| compound | symmetry | case | theory | specific surface energy [J/m²] |
|---|---|---|---|---|
| Ba₄As₂O | No. 139 | (101) surface plane | ML-r2SCAN+rVV10 | 0.60 |
| RbBeAlTe₃ | No. 20 | (110) surface plane | ML-r2SCAN+rVV10 | 0.35 |
| Zr5S2 | C2/c | (111) surface | ML-r²SCAN | 1.55 |
| Pt₃SbAs₅ | No. 156 | (0001) surface plane | ML-r²SCAN | 0.50 |
| Y₂BiO₂ | No. 139 | (101) surface plane | ML-r2SCAN+rVV10 | 1.04 |
| B15AsSe16 | Cm | (20-1) surface | ML-r2SCAN+rVV10 | 0.23 |
| Li₂In₂Ni₈BiTePd₈ | No. 74 | (130) surface plane | ML-r²SCAN | 1.22 |
| Ba₃Mn₄Ga₇ | No. 12 | (20-1) surface plane | ML-r2SCAN+rVV10 | 0.85 |